amorphous Ge39Nb5Se56 by ML-r2SCAN+rVV10 (remark: a learned potential made the glass) → per-atom formation energy -0.2 eV atom⁻¹
amorphous Mg35Se37Te28 by ML-r2SCAN+rVV10 (remark: a learned potential made the glass) → per-atom formation energy -0.7 eV atom⁻¹
amorphous Zn51In37Si12 oxide by ML-r2SCAN+rVV10 (remark: a learned potential made the glass) → per-atom formation energy -1.9 eV atom⁻¹
melt-quenched amorphous cobalt-niobium-silicon (74 at.% Co, 15 at.% Nb and 11 at.% Si) by ML-r²SCAN (remark: a learned potential made the glass) → per-atom formation energy 0.0 eV atom⁻¹
glassy Ge/In-doped ZnO (17 cation % Ge and 5 cation % In) by ML-r2SCAN+rVV10 (remark: a learned potential made the glass) → per-atom formation energy -1.6 eV atom⁻¹
glassy Al21Si20.2O32.3N26.4 by ML-r2SCAN+rVV10 (remark: a learned potential made the glass) → per-atom formation energy -2.2 eV atom⁻¹
glassy Ta-Al-Te-O (cation ratio Ta:Al:Te = 61:34:5) by ML-r2SCAN+rVV10 (remark: a learned potential made the glass) → per-atom formation energy -3.0 eV atom⁻¹
glassy Pb21.9Hf16.6Zr3.1Si2.2O37.7N18.6 by ML-r2SCAN+rVV10 (remark: a learned potential made the glass) → per-atom formation energy -2.2 eV atom⁻¹
amorphous C60Si40 by ML-r²SCAN (remark: a learned potential made the glass) → per-atom formation energy 0.3 eV atom⁻¹
amorphous Sb14As18Te68 by ML-r2SCAN+rVV10 (remark: a learned potential made the glass) → per-atom formation energy 0.1 eV atom⁻¹
glassy arsenic-tellurium-selenium-sulfur (24 at.% As, 43 at.% Te, 15 at.% Se and 18 at.% S) by ML-r2SCAN+rVV10 (remark: a learned potential made the glass) → per-atom formation energy 0.1 eV atom⁻¹
glassy molybdenum-zirconium-hydrogen (52 at.% Mo, 26 at.% Zr and 22 at.% H, 2.404 g/cc) by ML-r2SCAN+rVV10 (remark: a learned potential made the glass) → per-atom formation energy 0.1 eV atom⁻¹
amorphous Ti73Ta21Ge6 oxide by ML-r2SCAN+rVV10 (remark: a learned potential made the glass) → per-atom formation energy -3.1 eV atom⁻¹
amorphous Ba62Y29B9 oxide by ML-r2SCAN+rVV10 (remark: a learned potential made the glass) → per-atom formation energy -3.2 eV atom⁻¹
glassy Si34.9Sr2.7B1.6O32.2N28.5 by ML-r2SCAN+rVV10 (remark: a learned potential made the glass) → per-atom formation energy -2.0 eV atom⁻¹
melt-quenched amorphous nickel-hafnium-cobalt (82 at.% Ni, 11 at.% Hf and 7 at.% Co) by ML-r²SCAN (remark: a learned potential made the glass) → per-atom formation energy -0.1 eV atom⁻¹
glassy Al-Nb-Ti-O (cation ratio Al:Nb:Ti = 53:35:12) by ML-r2SCAN+rVV10 (remark: a learned potential made the glass) → per-atom formation energy -3.1 eV atom⁻¹
glassy Si0.686B0.143N0.171:H (65 at.% H, 1.956 g/cc) by ML-r2SCAN+rVV10 (remark: a learned potential made the glass) → per-atom formation energy -0.1 eV atom⁻¹
glassy Si-Nb-Ge-O (cation ratio Si:Nb:Ge = 49:32:19) by ML-r2SCAN+rVV10 (remark: a learned potential made the glass) → per-atom formation energy -2.7 eV atom⁻¹
glassy Zn-In-Ba-O (cation ratio Zn:In:Ba = 71:21:8) by ML-r2SCAN+rVV10 (remark: a learned potential made the glass) → per-atom formation energy -1.7 eV atom⁻¹
amorphous Zr74Y14Sr12 oxide by ML-r2SCAN+rVV10 (remark: a learned potential made the glass) → per-atom formation energy -3.7 eV atom⁻¹
amorphous Al54W37Ca9 oxide by ML-r2SCAN+rVV10 (remark: a learned potential made the glass) → per-atom formation energy -2.7 eV atom⁻¹
amorphous Hf52Al48 oxide by ML-r2SCAN+rVV10 (remark: a learned potential made the glass) → per-atom formation energy -3.5 eV atom⁻¹
amorphous S62Hf38 oxide by ML-r2SCAN+rVV10 (remark: a learned potential made the glass) → per-atom formation energy -2.5 eV atom⁻¹
glassy Sn-Nb-Y-O (cation ratio Sn:Nb:Y = 51:37:12) by ML-r2SCAN+rVV10 (remark: a learned potential made the glass) → per-atom formation energy -2.4 eV atom⁻¹
amorphous B81Sc19 oxide by ML-r2SCAN+rVV10 (remark: a learned potential made the glass) → per-atom formation energy -2.8 eV atom⁻¹
amorphous Si28Ge17Sb55 by ML-r2SCAN+rVV10 (remark: a learned potential made the glass) → per-atom formation energy 0.2 eV atom⁻¹
amorphous La67Hf28Te3Zr2 oxide by ML-r2SCAN+rVV10 (remark: a learned potential made the glass) → per-atom formation energy -3.7 eV atom⁻¹
glassy niobium-indium-tellurium (22 at.% Nb, 11 at.% In and 67 at.% Te) by ML-r2SCAN+rVV10 (remark: a learned potential made the glass) → per-atom formation energy -0.3 eV atom⁻¹
glassy antimony-selenium-sulfur (36 at.% Sb, 38 at.% Se and 26 at.% S) by ML-r2SCAN+rVV10 (remark: a learned potential made the glass) → per-atom formation energy -0.2 eV atom⁻¹
glassy silicon-carbon-oxygen (72 at.% Si, 23 at.% C and 5 at.% O, 2.229 g/cc) by ML-r2SCAN+rVV10 (remark: a learned potential made the glass) → per-atom formation energy 0.1 eV atom⁻¹
glassy germanium-arsenic-antimony-selenium (71 at.% Ge, 4 at.% As, 16 at.% Sb and 9 at.% Se) by ML-r2SCAN+rVV10 (remark: a learned potential made the glass) → per-atom formation energy 0.1 eV atom⁻¹